Pd2IrO4 (I4/mmm) was studied in ML-DFT (r2SCAN), where its size of the spin polarisation at Fermi level equals 3.3 %.
Within ML-DFT (r2SCAN), As2PtGa2 (P4/mbm) is found to have an interband ε2 (1.25 eV) of 17.2.
Within ML-DFT (r2SCAN), YCrSe3 (Pnma) is found to have a widest phonon gap of 3 cm-1.
Sr$_{3}$PdSb (C2/m, No. 12) was studied in ML-r2SCAN+rVV10, where its cohesive energy with spin-orbit coupling equals 3.39 eV/atom.
Within ML-hybrid DFT (HSE06), Al$_{2}$Mo$_{2}$O$_{7}$ (C2/c, No. 15) is found to have a largest atomic moment of 1.04 μB.
K$_{2}$Rb$_{12}$Te$_{7}$ (P$\bar{3}$, No. 147) was studied in ML-r2SCAN shifted to the HSE06 gap, where its birefringence at long wavelengths equals 0.0044.
Y$_{2}$NiAu$_{3}$In$_{4}$ (P$\bar{4}$m2, No. 115) was studied in ML-DFT (r2SCAN), where its reflectance (633 nm) equals 54.9 %.
Within ML-DFT (r2SCAN), Ba3Fe2O6 (P212121) is found to have a predicted least direct gap with spin-orbit coupling of 2.38 eV.
Within ML-DFT (r2SCAN), MgIn$_{2}$SiN$_{4}$ (P2$_{1}$/m, No. 11) is found to have a mean phonon frequency of 417 cm-1.
Rb$_{2}$Pb$_{2}$Si$_{3}$O$_{9}$ (Pc, No. 7) was studied in ML-r2SCAN+rVV10, where its volume equals 16.5 Å³/atom.
ZnZr$_{4}$C$_{2}$O (P$\bar{6}$m2, No. 187) was studied in ML-DFT (r2SCAN), where its reflectance (550 nm) equals 41.3 %.
Within ML-r2SCAN+U, Mg$_{7}$CeIr$_{2}$O$_{12}$ (R32, No. 155) is found to have a universal anisotropy index of 0.34.
LaCa$_{4}$Pd (Pmma, No. 51) was studied in ML-DFT (r2SCAN), where its mean sound speed equals 2.21 km/s.
Within ML-r2SCAN+rVV10, Pt(001) on NbN(001) (rock salt structure) is found to have a spacing of 2.10 Å.
Within ML-DFT (r2SCAN), BaAg$_{4}$Cd (Cmmm, No. 65) is found to have an interband ε2 (0.5 eV) of 64.
AgAuIn$_{3}$ (I4mm, No. 107) was studied in ML-DFT (r2SCAN), where its transverse sound speed equals 1.40 km/s.